# Properties predicted by machine learning

| compound | symmetry | case | method | remark | result |
|---|---|---|---|---|---|
| LiCeB12 | I4mm | - | ML-r2SCAN meta-GGA | - | bulk modulus K 157 GPa |
| NaCu2PSe4 | I-42m | (101) surface | ML-r2SCAN meta-GGA | - | surface energy per unit area 0.25 J/m2 |
| SiPb8Au2S14 | R3m, #160 | - | ML-r²SCAN, without spin-orbit coupling, averaged at 300 K, over all directions | - | average hole effective mass 1.93 mₑ |
| Sr(111) in contact with monazite-type LaPO4(010) | - | - | ML-r²SCAN+rVV10 | this method failed a lab check | work of separation W_sep 0.70 J/m2 |